These calculated values have been blurred a little, so none is exact

Compound  Space group  System  Theory  Remark  Result
La2O3  P-3m1  Pd_int in charge state +2, hexagonal  approximate r2SCAN  -  hopping barrier for long-range diffusion (within the (0 0 1) plane) 1.5 eV
Ga2O3  -  interstitially diffusing Sb in the +5 charge state, β-phase  approximate r2SCAN  r2SCAN's barrier changed by +0.42 eV from the smaller supercell to the larger, so it may not be converged in the cell's size; In r2SCAN a form with the displaced host atom further from the guest, or the host further rearranged, lies up to 0.7 eV below the lowest compact form; The r2SCAN search in 90 sites also met a path whose top is at only about 1.3 eV  long-range migration barrier (along [0 0 1]) 1.95 eV